Within ML-DFT (r2SCAN), Y2N3Si (space group Pmm2) is found to have a bulk resistivity at room temperature of 38.0 uOhm cm.
InSb2Se4F (space group C2/m) was studied in ML-r²SCAN+rVV10, where its mh* equals 0.70 m0.